Machine-learning estimates, not calculations

At the ML-predicted HSE06 level, a vacancy on the Hf sublattice as a nearest neighbour of one Fe atom in place of a host Hf atom in polar orthorhombic HfO2 shows a binding energy (attraction positive) for Fe_Hf(-1) + v_Hf(0) → Fe_Hf–v_Hf(-1) of 0.52 eV.